Compound; Space group; Method; ħω_p (intraband, unscreened) [eV]
orthorhombic Ga3AuSr2; Pmm2, #25; ML-DFT (r2SCAN); 4.29
hexagonal Ni2Fe2Mg7Sr3; P6/mmm, #191; ML-DFT (r2SCAN); 2.58